// Ir₀.₅₉Mn₀.₄₁: ML-estimated Debye temperature is 373 K
Working with AuGe₃? Remember its ML-estimated Debye temperature is 208 K.
PrPdBi features an ML-estimated Debye temperature θ_D of 240 K.
Properties of Sr₂AlWO₆
ML-estimated Debye temperature: 520 K
Thanks — so CaPd2Pt has an ML-estimated Debye temperature θ_D of 194 K, right?
Answer: the room-temperature ML-estimated Debye temperature of BaCo2S2 is 310 kelvin.
-- ML-estimated Debye temperature of Ir₀.₅₈Ni₀.₀₃₆Rh₀.₃₂₄Se₂ is 271 K
# room-temperature ML-estimated Debye temperature Θ_D for Ru₂C₃
value = '698 K'